* monoclinic Ag$_{2}$CdO$_{3}$SeSn (Cm): ML-r2SCAN+rVV10 and r2SCAN elastic constant (C12) 61 GPa